# Machine-learning estimates for possibly hypothetical materials

- Ti10Ga6N (space group P-31m): ML-DFT (r2SCAN) shear wave velocity 3.84 km/s